These calculated values have been blurred a little, so none is exact.

For the N_O-H_i associate in cubic scandium oxide (remark: N_O–H_i(+5) may not be converged), approximate HSE gives the metastable transition level below conduction band (+5/+4) as about 4.79 eV.
Entry for Zr_i diffusion in silicon carbide (F-43m, 3C, net charge +4) (remark: In r2SCAN a form with the displaced host atom further from the guest, or the host further rearranged, lies up to 0.5 eV below the lowest compact form): approximate r²SCAN migration barrier (in all three dimensions) = 3.23 eV.
For a system consisting of the Σ9(114) copper grain boundary containing an interstitial oxygen impurity at position 1, the approximate r²SCAN segregation energy per defect is about -0.48 eV.
Next is B_Ge on the film side of the a-Ti0.33(Si,Ge)0.67/Si0.5Ge0.5 interface (site 9, coordinated by 7 Ti and 1 Si, sample 2), where approximate r²SCAN (VASP, relaxed) puts the segregation energy from the bulk at about 0.5 eV.
